Estimates for ideal, clean interfaces

Task: estimate the ML-r2SCAN+rVV10 result for P63/mmc Ho(10-10) on Fm-3m TiC(100).
Answer: work of separation 2.83 J/m²

Q: What does ML-r2SCAN+rVV10 give for a trigonal Ni₂In₃(10-10)/monoclinic ZnV₂O₆(10-1) stack (remark: this method failed a lab check: work of separation)?
A: The work of separation is 0.97 J/m².

Q: What does ML-r2SCAN+rVV10 give for a cubic ZrW₂(110)/rhombohedral RbSmO₂(10-14) stack (remark: this method failed a lab check: work of separation)?
A: The work of separation is 1.73 J/m².

Task: estimate the ML-r2SCAN+rVV10 result for a cubic TmMg(100)/tetragonal BaO₂(110) stack (remark: this method failed a lab check: work of separation).
Answer: work of separation 4.39 J/m²

Task: estimate the ML-r2SCAN+rVV10 result for CuZn(110) on top of Al-terminated Ti₃AlC₂(0001) (312 MAX type) (remark: this method has passed no lab check, and failed one on pairs that react).
Answer: work of separation 2.63 J/m²

Q: What does ML-r2SCAN+rVV10 give for a tetragonal Y₂BiO₂(103)/tetragonal TiAlN₂(001) [rock salt (100)] stack?
A: The work of separation is 1.5 J/m².

Q: What does ML-r2SCAN+rVV10 give for I-4 Cu2ZnSnS4(001) on Pa-3 RuS2(100)?
A: The work of separation is 1.21 J/m².

Task: estimate the ML-r2SCAN+rVV10 result for a trigonal TiSe₂(0001)/cubic Cu₃Au(111) stack.
Answer: work of separation 1.09 J/m²

Task: estimate the ML-r2SCAN+rVV10 result for a TiSi₂(001) [Fddd]/monoclinic Pt₃Si(11-1) stack.
Answer: work of separation 3.89 J/m²

Q: What does ML-r2SCAN+rVV10 give for P4/nmm TaMoN(001) on P4/nmm ZrSiS(001)?
A: The work of separation is 1.13 J/m².

Q: What does ML-r2SCAN+rVV10 give for Pd(001) on top of CoSi₂(111) (fluorite type) (remark: this method has passed no lab check, and failed one on pairs that react)?
A: The work of separation is 4.24 J/m².

Task: estimate the ML-r2SCAN+rVV10 result for a cubic Ag(110)/cubic GeTe(100) stack (remark: this method failed a lab check: work of separation).
Answer: work of separation 1.12 J/m²